Neural-network predictions for real and hypothetical materials:

1. gallium arsenide/GaP<sub>1−x</sub>Sb<sub>x</sub> (x = 0.0625) interface, pseudomorphic on GaAs(001): ML-HSE06 with spin–orbit coupling (remark: this method failed a lab check) conduction band step from the first layer to the second layer 0.07 eV
2. TiIr3 on ZnO(0001): ML-r2SCAN with HSE06 band edges (remark: this method failed a lab check) n-type Schottky barrier height -0.64 eV
3. CdTiO3 [Pm-3m]: ML-r2SCAN, averaged at 300 K, over all directions average effective mass of holes 1.41 m_e
4. InCu [Fm-3m], (111) surface: ML-r2SCAN+rVV10 surface energy γ 0.84 J/m2